ML-r²SCAN gives K in Ag at 650 K a grain-boundary segregation free energy ΔG_seg of -0.81 eV.

ML-HSE predicts that sulfur-site fluorine in ordered MgSe0.75S0.25 in Pmn2_1, No. 31 (remark: further charges may be stable) has an ε(0/1-) − E_v of 3.34 eV.

ML-r2SCAN+D3 gives amorphous As22Sb19Te51Ge8 (remark: a learned potential made the glass) a ΔE_f of 0.05 eV atom⁻¹.

ML-HSE gives the (201) surface of Ba2CaZrH2O4 in P4/mmm (from the bulk band edges) a VBM depth below vacuum of 4.84 eV.